Properties predicted by machine learning for real and hypothetical materials (not first-principles results)

ML-DFT-r2SCAN run on Sb-doped Ni at 900 K finished: free energy of grain boundary segregation = -0.72 eV
ML-r2SCAN with hybrid band edges run on GaN channel with an a-Mg2B2O5 dielectric (remark: a learned potential made the glass; this method failed a lab check) finished: conduction band discontinuity ΔEc (positive if higher in the insulator) = 3.04 eV
ML-DFT-r2SCAN run on MnSnVO6 (P42nm), (100)-oriented surface finished: surface formation energy = 1.04 J/m²
ML-DFT-r2SCAN run on MgPtAgZn (F-43m) finished: bulk modulus = 123 GPa
ML-r2SCAN+rVV10 with HSE06 band edges run on P-4m2 AlInP2(112) [zincblende (110)] on Fd-3m Si(100), fit 2 finished: valence band discontinuity ΔEv (positive if higher in the film) = -0.57 eV
ML-DFT-r2SCAN run on ScMnZn4 (F-43m) finished: formation energy from the elements = -0.24 eV/atom
an ML model of the study of adsorption in HSE06+D4 (starting from r2SCAN+rVV10's structures) run on GeSeS3 (C2), (001)-oriented surface finished: HSE06-D4 Ead of O = 2.15 eV
ML-DFT-r2SCAN run on SbIrZr (Imma), (011) surface finished: work function Φ = 4.00 eV
ML-r2SCAN+D3 run on amorphous Ge45Sb21Se34 (remark: a learned potential made the glass) finished: formation energy per atom = -0.04 eV/atom
ML-DFT-r2SCAN run on a-SiO2/a-HfO2 interface with Th–Y oxide interlayer (cation ratio 75:25) (remark: a learned potential made the glass; this method failed a lab check; the HfO2 is largely crystalline) finished: threshold-voltage change (ΔVTH) = -0.381 V
ML-DFT-r2SCAN run on LaBiO3 (C2/c) finished: conduction-band effective mass = 0.96 m_0
ML-r2SCAN with HSE06's shift run on amorphous Si/Ta-doped HfO2 (5 cation % Si and 5 cation % Ta) (remark: a learned potential made the glass; this method failed a lab check) finished: estimated Tauc optical gap = 5.29 eV
ML-r2SCAN+rVV10 run on Ca2LaIrNa4 (P2/m) finished: shear modulus of elasticity = 7.4 GPa
ML-r2SCAN+rVV10 run on amorphous Al67La33 oxynitride with 20% N (remark: a learned potential made the glass) finished: formation energy per atom = -2.98 eV/atom
ML-DFT-r2SCAN run on C9H5ClN2OS (P-1) finished: electronic contribution to the dielectric constant from r2SCAN = 3.31
ML-r2SCAN with HSE06 band edges run on Zn4O(AsO4)2 (P21/c), chlorine substituting for oxygen (ClO) (remark: further charges may be stable) finished: (+1/0) donor level above the valence band = 3.61 eV
ML-HSE06 with spin–orbit coupling run on InxGa1−xAs (x = 0.9375)/In0.25Al0.6875Ga0.0625As0.375P0.625 heterostructure, pseudomorphic on GaAs(001) (remark: this method failed a lab check) finished: valence band discontinuity ΔEv (positive if higher in the first layer) = 0.93 eV
ML-DFT-r2SCAN run on MgCr2O7 (P21) finished: hole effective mass = 14.8 m_0
ML-DFT-r2SCAN run on W11Al4 (P-1), (011)-oriented surface finished: work function Φ = 4.40 eV
ML-r2SCAN+rVV10 run on film of Pm-3m SrTiO3(110) on Im-3m W(100), coincidence cell 4 (remark: this method failed a lab check) finished: interface separation energy = 2.44 J/m²
ML-HSE06 with spin–orbit coupling run on GaAs1−xSbx (x = 0.125)/In0.6875Al0.25Ga0.0625As heterostructure, pseudomorphic on GaAs(001) (remark: this method failed a lab check) finished: conduction band discontinuity ΔEc (positive if higher in the second layer) = -0.19 eV
ML-r2SCAN+rVV10 run on Pb(AsF6)F (P-1) finished: estimated bandgap = 5.11 eV
an ML model of the study of adsorption in HSE06+D4 (starting from r2SCAN+rVV10's structures) run on CsGa (P212121), (001)-oriented surface finished: E_ads of CO (HSE06+D4) = -0.65 eV
ML-HSEsol run on Cu6Cd23SnSe30 (P1) finished: estimated bandgap = 0.45 eV